Task: estimate the ML-DFT-r2SCAN result for YAgS2 in R-3m.
Answer: e⁻ polaron eff. mass 0.94 m0

Q: What does ML-DFT-r2SCAN give for Be₂PaZr₃Rb₃O₁₂ in No. 2?
A: The e⁻ polaron eff. mass is 14.0 m0.

Q: What does ML-DFT-r2SCAN give for Mo₄InS₈ in No. 216?
A: The e⁻ polaron eff. mass is 1.92 m0.

Q: What does ML-DFT-r2SCAN give for HfCa₂O₄ in No. 61?
A: The e⁻ polaron eff. mass is 1.72 m0.

Task: estimate the ML-DFT-r2SCAN result for BaMnB₂O₆ in No. 2.
Answer: e⁻ polaron eff. mass 5.7 m0

Task: estimate the ML-DFT-r2SCAN result for SnSc₂SrO₆ in No. 146.
Answer: e⁻ polaron eff. mass 0.85 m0

Q: What does ML-DFT-r2SCAN give for YN (yttrium mononitride) in No. 225?
A: The e⁻ polaron eff. mass is 0.234 m0.

Q: What does ML-r2SCAN+rVV10 and r2SCAN give for RbPrSe4 in R-3?
A: The e⁻ polaron eff. mass is 1.07 m0.

Task: estimate the ML-DFT-r2SCAN result for K₄S₂CO₃ in No. 225.
Answer: e⁻ polaron eff. mass 2.72 m0

Task: estimate the ML-DFT-r2SCAN result for AgPF6 in P-31c.
Answer: e⁻ polaron eff. mass 1.87 m0

Task: estimate the ML-DFT-r2SCAN result for Al₂SrSe₄ in No. 70.
Answer: e⁻ polaron eff. mass 0.75 m0

Task: estimate the ML-DFT-r2SCAN result for AgPO₃ (silver metaphosphate) in No. 12.
Answer: e⁻ polaron eff. mass 0.90 m0

Task: estimate the ML-DFT-r2SCAN result for Sr4AlGaAs2O12 in P21212.
Answer: e⁻ polaron eff. mass 0.63 m0

Task: estimate the ML-DFT-r2SCAN result for FrBaTeF in No. 67.
Answer: e⁻ polaron eff. mass 0.73 m0

Task: estimate the ML-r2SCAN+rVV10 and r2SCAN result for BiInTe3 in Cmc21.
Answer: e⁻ polaron eff. mass 0.236 m0

Task: estimate the ML-r2SCAN+rVV10 and r2SCAN result for Rb4ZrTiS6 in P21/m.
Answer: e⁻ polaron eff. mass 4.8 m0

Task: estimate the ML-DFT-r2SCAN result for Tb3ONTe2 in C2/m.
Answer: e⁻ polaron eff. mass 1.51 m0

Task: estimate the ML-DFT-r2SCAN result for KBe₂BO₃Br₂ in No. 155.
Answer: e⁻ polaron eff. mass 0.82 m0

Q: What does ML-DFT-r2SCAN give for BaAuTeF in Cmme?
A: The e⁻ polaron eff. mass is 0.73 m0.

Task: estimate the ML-r2SCAN+rVV10 and r2SCAN result for Si2Se5 in I4/m.
Answer: e⁻ polaron eff. mass 0.73 m0

Q: What does ML-DFT-r2SCAN give for Na₂AlO₄H₄F in No. 129?
A: The e⁻ polaron eff. mass is 1.10 m0.

Q: What does ML-DFT-r2SCAN give for Li₂CsSb in No. 160?
A: The e⁻ polaron eff. mass is 0.322 m0.

Task: estimate the ML-r2SCAN+rVV10 and r2SCAN result for Ba2HfSe4 in I4/mmm.
Answer: e⁻ polaron eff. mass 0.401 m0

Task: estimate the ML-DFT-r2SCAN result for Zn2Si2AsP3 in Pmn21.
Answer: e⁻ polaron eff. mass 0.388 m0